ML-r²SCAN with HSE06 band edges gives a N substitutional on Ge in Ag<sub>2</sub>CdGeSe<sub>2</sub>S<sub>2</sub> in C2 (remark: further charges may be stable) a charge-state transition level (+/0) referenced to the VBM of 0.71 eV.
ML-r²SCAN+rVV10 with HSE06 band edges gives a missing Ra atom in Ra<sub>2</sub>TeF<sub>2</sub> in I4/mmm (remark: further charges may be stable) a charge-state transition level (+/0) referenced to the VBM of 0.05 eV.
ML-DD-RSH-CAM gives a missing O atom in Ca<sub>4</sub>P<sub>2</sub>O<sub>9</sub> in P2<sub>1</sub>/c (remark: further charges may be stable) a charge-state transition level (+/0) referenced to the VBM of 5.00 eV.
ML-HSE gives a missing S atom in La<sub>4</sub>Si<sub>2</sub>O<sub>7</sub>S<sub>3</sub> in I4<sub>1</sub>/amd (remark: further charges may be stable) a charge-state transition level (+/0) referenced to the VBM of 3.43 eV.
ML-HSE predicts that a Nb substitutional on Bi in Bi<sub>2</sub>OS<sub>2</sub> in P4/nmm (remark: further charges may be stable) has a charge-state transition level (+/0) referenced to the VBM of 1.10 eV.
ML-r²SCAN+rVV10 with HSE06 band edges predicts that a missing Se atom in GaNb<sub>4</sub>Te<sub>4</sub>Se<sub>4</sub> in R3m (remark: further charges may be stable) has a charge-state transition level (+/0) referenced to the VBM of 0.51 eV.
ML-DD-RSH-CAM gives interstitial Ba in SrBa<sub>3</sub>Ge<sub>2</sub> in Pmc2<sub>1</sub> (remark: further charges may be stable) a charge-state transition level (+/0) referenced to the VBM of 0.41 eV.
ML-r²SCAN with HSE06 band edges gives Cr on Zn's site in CuZn2InSe4 in I-42m (remark: further charges may be stable) a charge-state transition level (+/0) referenced to the VBM of 0.50 eV.
ML-HSE predicts that Se on P's site in In3AsP2 in Cc (remark: further charges may be stable) has a charge-state transition level (+/0) referenced to the VBM of 1.08 eV.
ML-HSE predicts that a Bi substitutional on Pb in PbPtS in P2<sub>1</sub>3 (remark: further charges may be stable) has a charge-state transition level (+/0) referenced to the VBM of 0.67 eV.
ML-r²SCAN with HSE06 band edges gives Cd on the Cu site in CuCdGaTe<sub>3</sub> in Cm (remark: further charges may be stable) a charge-state transition level (+/0) referenced to the VBM of 0.93 eV.
ML-r²SCAN with HSE06 band edges predicts that a F substitutional on O in DyBi<sub>2</sub>O<sub>4</sub>I in P4/mmm (remark: further charges may be stable; 4f levels left out) has a charge-state transition level (+/0) referenced to the VBM of 2.11 eV.